Calculated results with some random noise added

Compound & Symmetry & System & Functional & Remark & Result \\
\hline
cubic diamond (carbon) & - & (O(C) + Sn(C)) complex & approximate HSE06 & - & (0/-1) thermodynamic transition level above the valence band edge 4.14 eV \\
α-SnO & P4/nmm & Y on Sn's site next to Y on Sn's site & approximate HSE06 & - & binding energy (Y(Sn)[+1] + Y(Sn)[+1] ⇌ (Y(Sn)-Y(Sn))[+2], energy released on pairing) 0.29 eV \\
rutile germania & P4_2/mnm & interstitial F (F(i)) diffusion, q=+1 & approximate r2SCAN & - & migration energy along [1 -1 0] 1.79 eV \\
wurtzite AlN & P63mc & C on N's site & approximate HSE06 & C_N(+5) may not be converged; C_N(+4) may not be converged & (+5/+4) thermodynamic transition level above the valence band edge 0.51 eV \\
monoclinic ZrO2 & P21/c & Ca on Zr's site next to Cl on O's site & approximate HSE06 & - & binding energy (Ca(Zr)[-2] + Cl(O)[0] ⇌ (Ca(Zr)-Cl(O))[-2], energy released on pairing) 1.17 eV \\
bixbyite In2O3 & Ia-3 & C on O's site next to Ti on In's site & approximate HSE06 & the host may rearrange around C_O–Ti_In(+5); C_O–Ti_In(+5) may not be converged & (+5/+2) thermodynamic transition level above the valence band edge 2.04 eV \\
wurtzite zinc(II) oxide & - & (H(i) + H(i)) complex & approximate HSE06 & - & (+2/0) thermodynamic transition level above the valence band edge 2.52 eV \\
zircon-type ZrSiO4 & I4_1/amd & interstitial vanadium diffusion, q=+2, unpaired electrons: 3 & approximate HSE06 & - & migration energy along [0 0 1] 1.32 eV \\